Surrogate-model predictions

We ran estimated r²SCAN+rVV10 on the NbRu (101) (P4/mmm)/AuSn (0001) (P6₃/mmc) interface and found that its work of separation is 2.8 J/m². We ran estimated r²SCAN+rVV10 on the Zr₃O (0001) (R3̄c)/RbAu (110) (Pm3̄m) interface (remark: this method failed a lab check: work of separation) and found that its work of separation is 1.8 J/m².